ML estimates for real and hypothetical materials.

ML-HSE06 on a learned potential's paths run on IrO7Tb3 in Cmcm, #63, terbium vacancy (V_Tb) diffusion, ion charge: 3, path: the easiest finished: migration barrier = 1.8 eV
ML-DFT (r2SCAN) run on Al2O7Si2 in P2_1/c, #14 (remark: without LO-TO splitting) finished: highest zone-center phonon = 1200 cm-1